Within ML-r²SCAN+rVV10 shifted to the HSE06 gap, MgH8C10Se4F6 [#1] is found to have an optical absorption coefficient for vertical transitions at a wavelength of 589 nm of 0.0 per μm. C3H8CaClO7As [#4] was studied in ML-r²SCAN+rVV10 shifted to the HSE06 gap, where its optical absorption coefficient for vertical transitions at a wavelength of 589 nm equals 0.0 per μm. Cs4Ga2S5 [#2] was studied in ML-r²SCAN+rVV10 shifted to the HSE06 gap, where its optical absorption coefficient for vertical transitions at a wavelength of 589 nm equals 0.0 per μm. Cs2WCl6 [Fm-3m] was studied in ML-r²SCAN+U+rVV10 shifted to the HSE06 gap, where its optical absorption coefficient for vertical transitions at a wavelength of 589 nm equals 0.2 per μm. Cd4Te2SeS2 [#1] was studied in ML-r²SCAN+rVV10 shifted to the HSE06 gap, where its optical absorption coefficient for vertical transitions at a wavelength of 589 nm equals 4.8 per μm. Within ML-r²SCAN shifted to the HSE06 gap, Cs2YScS4 [#10] is found to have an optical absorption coefficient for vertical transitions at a wavelength of 589 nm of 0.0 per μm. Ni2W2O9 [#36] was studied in ML-r²SCAN+U shifted to the HSE06 gap, where its optical absorption coefficient for vertical transitions at a wavelength of 589 nm equals 1.3 per μm. Within ML-r²SCAN shifted to the HSE06 gap, Sr2TbCu2SbS7 [Cm] is found to have an optical absorption coefficient for vertical transitions at a wavelength of 589 nm of 3.1 per μm. Li8SiO6 [#148] was studied in ML-r²SCAN shifted to the HSE06 gap, where its optical absorption coefficient for vertical transitions at a wavelength of 589 nm equals 0.0 per μm. Within ML-r²SCAN+rVV10 shifted to the HSE06 gap, C12H22N10O8 [#1] is found to have an optical absorption coefficient for vertical transitions at a wavelength of 589 nm of 0.0 per μm. Within ML-r²SCAN+rVV10 shifted to the HSE06 gap, GaAuBr6 [#2] is found to have an optical absorption coefficient for vertical transitions at a wavelength of 589 nm of 0.0 per μm. Ce4Se3SO12 [#44] was studied in ML-r²SCAN+U shifted to the HSE06 gap, where its optical absorption coefficient for vertical transitions at a wavelength of 589 nm equals 0.0 per μm. NiTa2Se2O10 [#2] was studied in ML-r²SCAN+U shifted to the HSE06 gap, where its optical absorption coefficient for vertical transitions at a wavelength of 589 nm equals 0.0 per μm. Within ML-r²SCAN shifted to the HSE06 gap, Tl3Hg2PaS6 [#12] is found to have an optical absorption coefficient for vertical transitions at a wavelength of 589 nm of 0.1 per μm. CaGaF5 [#59] was studied in ML-r²SCAN shifted to the HSE06 gap, where its optical absorption coefficient for vertical transitions at a wavelength of 589 nm equals 0.0 per μm. HfTh3Mn4I18Br6 [#1] was studied in ML-r²SCAN+U+rVV10 shifted to the HSE06 gap, where its optical absorption coefficient for vertical transitions at a wavelength of 589 nm equals 0.0 per μm.